Yes — the room-temperature ML-estimated Poisson's ratio σ of HfSi0.43Ge0.43N0.1 is 0.23.